Task: estimate the ML-RPBE result for Hf5H4S2 (3 0 1) (I4/mmm).
Answer: H adsorption energy (RPBE) -0.57 eV

Task: estimate the ML-RPBE result for CeZn2P2 (1 1 2) (I4/mmm).
Answer: H adsorption energy (RPBE) -0.10 eV

Task: estimate the ML-r²SCAN result for Sr2FeRh2 (0 1 0) (C2/c).
Answer: meta-GGA (r2SCAN) adsorption energy for *N -0.90 eV

Task: estimate the ML model of the study of adsorption in HSE06 (starting from r²SCAN's structures) result for the (110) surface of WGaSi4 (P4/mmm).
Answer: energy of oxygen adsorption with the Heyd–Scuseria–Ernzerhof (HSE06) functional -0.74 eV

Q: What does ML-RPBE give for the (0001) surface of RhTa14C7S14 (P-3)?
A: The H adsorption energy (RPBE) is 0.02 eV.

Task: estimate the ML-BEEF-vdW, on RPBE's structures result for Y6Co2Rh (2 0 -1) (C2/m).
Answer: H adsorption energy (BEEF-vdW) -0.83 eV

Task: estimate the ML model of the study of adsorption in HSE06+D4 (starting from r²SCAN's structures) result for the (301) surface of AuAl8 (I4/mmm).
Answer: HSE06-D4 adsorption energy of OH -1.35 eV

Task: estimate the ML-RPBE result for LaCu3Zn2 (0 0 1) (Cmcm).
Answer: O adsorption energy (RPBE) -1.68 eV

Task: estimate the ML-RPBE result for the (321) surface of MgRhGa4 (I4/mcm).
Answer: E_ads of CO (RPBE) -0.91 eV

Q: What does ML-RPBE give for HfCoBa (11-21) (P-62m)?
A: The S adsorption energy (RPBE) is -2.97 eV.

Task: estimate the ML-r²SCAN result for MoInB (2 0 -1) (C2).
Answer: meta-GGA (r2SCAN) adsorption energy for *F -1.10 eV

Q: What does ML-RPBE give for Co2ZrIn (1 1 0) (Fm-3m)?
A: The E_ads of CH3 (RPBE) is 0.33 eV.

Q: What does ML-RPBE give for the (100) surface of FeGa (C2/m)?
A: The N adsorption energy (RPBE) is 0.18 eV.

Q: What does an ML model of the study of adsorption in HSE06 (starting from r²SCAN's structures) give for Sr2NiGe3 (10-10) (P6/mmm)?
A: The energy of sulfur adsorption with the Heyd–Scuseria–Ernzerhof (HSE06) functional is -2.06 eV.

Task: estimate the ML model of the study of adsorption in HSE06 (starting from r²SCAN's structures) result for Nb2V3Si4 (1 0 0) (P2_1/c).
Answer: energy of chlorine adsorption with the Heyd–Scuseria–Ernzerhof (HSE06) functional -1.75 eV

Q: What does ML-RPBE give for Co3Ge5 (0 0 1) (I4/m)?
A: The O adsorption energy (RPBE) is 0.62 eV.

Task: estimate the ML model of the study of adsorption in HSE06+D4 (starting from r²SCAN's structures) result for the (0001) surface of Ni3Bi2Al (P6/mmm).
Answer: HSE06-D4 adsorption energy of CO -1.16 eV

Task: estimate the ML-RPBE result for Si3NiMo2Pt (2 1 4) (P4/mmm).
Answer: E_ads of OH (RPBE) -0.59 eV

Q: What does ML-RPBE give for magnesium gallium selenide (0 1 0) (Pmn2_1)?
A: The H adsorption energy (RPBE) is 1.35 eV.

Q: What does ML-r²SCAN give for ScNiIr2B (1 1 1) (P4/mmm)?
A: The meta-GGA (r2SCAN) adsorption energy for *F is -1.64 eV.

Q: What does ML-RPBE give for the (111) surface of UIr3 (Pm-3m)?
A: The S adsorption energy (RPBE) is -2.05 eV.

Task: estimate the ML-RPBE result for Ti6C5Sb (20-21) (P6_3/mmc).
Answer: E_ads of OOH (RPBE) 2.03 eV

Task: estimate the ML model of the study of adsorption in HSE06+D4 (starting from r²SCAN+D4's structures) result for Li2Ni5Si (0 4 1) (Pbam).
Answer: HSE06-D4 adsorption energy of CO -2.59 eV

Q: What does an ML model of the study of adsorption in HSE06 (starting from r²SCAN's structures) give for Sr2Be3O5 (0 1 0) (Immm)?
A: The OH adsorption energy (HSE06) is 1.10 eV.